Re3O (P-6m2) was studied in ML-DFT-r2SCAN, where its electrical resistivity at 300 K equals 17 μΩ cm.
Within ML-DFT-r2SCAN, a (0001)-oriented surface of Ti13Sn8N7 (R3m) is found to have a workfunction of 4.9 eV.